Throughout this document, values are a machine-learned model's estimates of what the named functional would produce, not calculations or measurements. Some random noise has been added.

The predicted film-substrate work of separation (including relaxation, with the impurity remaining on the surface where it is more stable) for Ru(0001) in contact with C54-type TiSi2(010) across an interface containing O at an areal density of 7.4 nm^-2 (remark: not checked against measurements), using estimated r2SCAN meta-GGA, is about 1.6 J/m^2.
For the work of separation (relaxed separated slabs minus the joined interface, per unit area, with the impurity on its preferred side) for Zn(0001)/corundum-type Al2O3(0001) with 3/4 ML of S between film and substrate (remark: not checked against measurements), the estimated r2SCAN meta-GGA value is 0.88 J/m^2.
System: the complex formed by scandium on a lattice site and hydrogen on a lattice site in cubic diamond (carbon); functional: estimated HSE06 hybrid DFT; E_bind (energy released on pairing) for neutral pair from neutral constituents: 7.3 eV.
Note on the W(110)/α-cristobalite-type SiO2(111) interface with 5.7e14 P atoms per square centimetre (remark: not checked against measurements): work of adhesion (energy per area to part the interface into relaxed surfaces, leaving the impurity where the energy is lower) with estimated r2SCAN meta-GGA is 0.42 J/m^2.
For a system consisting of an interstitial Pt atom complexed with Ga-site Y in alpha-GaN, the estimated HSE06 hybrid DFT Eb (neutral defects, > 0 is attractive) is 0.5 eV.
Estimated HSE06 hybrid DFT predicts the defect-defect binding energy for substitutional Cr on the Mo site immediately neighbouring a single Br atom replacing S in MoS2 monolayer (remark: all defects neutral) to be 1.9 eV.
Density functional theory with estimated r2SCAN+rVV10 puts the work of adhesion (energy per area to part the interface into relaxed surfaces, leaving the impurity where the energy is lower) for an interface holding F at an areal density of 8.0 nm^-2 between TiAl(101) and NiSi2(111) (remark: this method has passed no lab check, and failed one on pairs that react) at 0.6 J/m^2.
